* Y8Cr4Ga3CoSb2Te6 [P2/m]: ML-r2SCAN+rVV10 reflectance at 550 nm 37.7 %
* ZrZnMoPt [F-43m]: ML-r2SCAN meta-GGA reflectance at 550 nm 52.3 %
* La11SiRu4Rh2 [Cmcm]: ML-r2SCAN meta-GGA reflectance at 550 nm 54.7 %
* AgRh2TeO8 [C2/m]: ML-r2SCAN meta-GGA reflectance at 550 nm 23.8 %
* SrRhGe2 [P4/nmm]: ML-r2SCAN+rVV10 reflectance at 550 nm 58.2 %
* ScPt [Pm-3m]: ML-r2SCAN meta-GGA reflectance at 550 nm 53.0 %
* Ca3Mn2Pd [P4/mmm]: ML-r2SCAN meta-GGA reflectance at 550 nm 58.1 %
* Sc4GeTe2O [P2/m]: ML-r2SCAN meta-GGA reflectance at 550 nm 36.1 %
* Nb4Cu10Ir9Rh5 [P4/mmm]: ML-r2SCAN meta-GGA reflectance at 550 nm 62.7 %
* Al2PdPt4Sb3 [P-4m2]: ML-r2SCAN meta-GGA reflectance at 550 nm 50.7 %
* SrLaSnGe [I-43m]: ML-r2SCAN meta-GGA reflectance at 550 nm 46.0 %
* Ca2YAg3Bi4 [P-4m2]: ML-r2SCAN+rVV10 reflectance at 550 nm 47.0 %
* Sr2YIn3 [Cmmm]: ML-r2SCAN meta-GGA reflectance at 550 nm 61.2 %
* Hf4CuGe4 [C2/m]: ML-r2SCAN meta-GGA reflectance at 550 nm 48.2 %
* Ir2NiGa [P4/mmm]: ML-r2SCAN meta-GGA reflectance at 550 nm 58.1 %
* Sc2CoSb [P21/m]: ML-r2SCAN meta-GGA reflectance at 550 nm 48.1 %